Machine-learning estimates, not calculations

Compound, Theory, Remark, Work of separation [J m-2]
BiOCl(001) (P4/nmm) on an AgBr(100) (Fm3̄m) substrate, surrogate r²SCAN+rVV10, -, 0.52
LaRu₂(110) (Fd3̄m) on a La₄O₄Se₃(110) (Amm2) substrate, surrogate r²SCAN+rVV10, this method failed a lab check: work of separation, 2.39
MoO₂(101) (P4₂/mnm) on an InF₃(112̄0) (R3̄c) substrate, surrogate r²SCAN+rVV10, this method failed a lab check: work of separation, 1.78
P63/mmc Os(10-10) on P-421m BaS3(100), surrogate r²SCAN+rVV10, this method failed a lab check: work of separation, 2.84
HfC(100) (Fm3̄m) on a GeS₂(001) (P2₁/c) substrate, surrogate r²SCAN+rVV10, this method failed a lab check: work of separation, 0.7
MoGe₂(001) (Pnma) on a CuAl(112̄) (C2/m) substrate, surrogate r²SCAN+rVV10, -, 3.26
HfC(100) (Fm3̄m) on a Li₂PdO₂(011) (Immm) substrate, surrogate r²SCAN+rVV10, this method failed a lab check: work of separation, 0.74
I41md NbAs(001) on I4/mmm Sr4As2O(001), surrogate r²SCAN+rVV10, this method failed a lab check: work of separation, 1.57
V₈N(100) (P4₂/mnm) on a GdAlO₃(001) (Pnma) substrate, surrogate r²SCAN+rVV10, this method failed a lab check: work of separation, 2.72
NiAl(110) (Pm3̄m) on a TaN(112̄0) (P6̄2m) substrate, surrogate r²SCAN+rVV10, -, 2.26
Cu₃Al(001) (Pmmn) on a Zr₃Al₃C₅(0001) (P6₃/mmc) substrate, surrogate r²SCAN+rVV10, -, 2.68
Nb₃Sn(100) (Pm3̄n) on a ZnGeN₂(010) (Pna2₁) substrate, surrogate r²SCAN+rVV10, this method failed a lab check: work of separation, 3.09
Ag(100) (Fm3̄m) on a Sr₂Nb₂O₇(010) (Cmc2₁) substrate, surrogate r²SCAN+rVV10, this method failed a lab check: work of separation, 0.63
YPd₃(110) (Pm3̄m) on a WC(101̄0) (P6̄m2) substrate, surrogate r²SCAN+rVV10, -, 3.5
Pt₃Sn(111) on CaMoO₄(112) (scheelite structure), surrogate r²SCAN+rVV10, this method failed a lab check: a work of adhesion's change between two substrates, 0.66
Co(0001) (P6₃/mmc) on a BaGeF₆(112̄0) (R3̄m) substrate, surrogate r²SCAN+rVV10, this method failed a lab check: work of separation, 0.4
Cu₃Sn(001) (Pmmn) on an AgGaSe₂(110) (I4̄2d) substrate, surrogate r²SCAN+rVV10, this method failed a lab check: work of separation, 0.94
Pd₂B(101) (Pnnm) on a MoC(112̄0) (P6̄m2) substrate, surrogate r²SCAN+rVV10, -, 4.15
I41/amd Mo2N(101) on P-3m1 SnSe2(0001), surrogate r²SCAN+rVV10, this method failed a lab check: work of separation, 3.08
BaNbO₃(100) (Pm3̄m) on a NbP(101) (I4₁md) substrate, surrogate r²SCAN+rVV10, -, 2.08
TaB(010) (Cmcm) on a HfO₂(111̄) (P2₁/c) substrate, surrogate r²SCAN+rVV10, this method failed a lab check: work of separation, 2.59
Fe₃Al(100) (Fm3̄m) on a HfB₂(101̄1) (P6/mmm) substrate, surrogate r²SCAN+rVV10, -, 4.78
PdGa(100) (P2₁3) on a Ca₃SnO(100) (Pm3̄m) substrate, surrogate r²SCAN+rVV10, this method failed a lab check: work of separation, 1.34
BaHBr(001) (P4/nmm) on a SrMg₂N₂(0001) (P3̄m1) substrate, surrogate r²SCAN+rVV10, -, 0.29
BiCuS₂(001) (Pnma) on a KAuO₂(010) (Pmmm) substrate, surrogate r²SCAN+rVV10, -, 0.3
CuGaSe₂(110) (I4̄2d) on a SmSI(0001) (R3̄m) substrate, surrogate r²SCAN+rVV10, -, 0.19
I4/mcm KN3(112) on P63/mmc WSe2(0001), surrogate r²SCAN+rVV10, -, 0.27
Ta₅Ge₃(110) (I4/mcm) on a NaInS₂(101̄4) (R3̄m) substrate, surrogate r²SCAN+rVV10, this method failed a lab check: work of separation, 2
Zr₂Ni(110) (I4/mcm) on a CuAlSe₂(101) (I4̄2d) substrate, surrogate r²SCAN+rVV10, this method failed a lab check: work of separation, 2.45
MnS(100) (Fm3̄m) on a Sr₃SiO(010) (Pnma) substrate, surrogate r²SCAN+rVV10, -, 1.09
Hf₅Si₃(101̄0) (P6₃/mcm) on a CaAg(001) (Cmcm) substrate, surrogate r²SCAN+rVV10, -, 2.14
Pd(110) (Fm3̄m) on a PtS(101) (P4₂/mmc) substrate, surrogate r²SCAN+rVV10, this method failed a lab check: work of separation, 2.24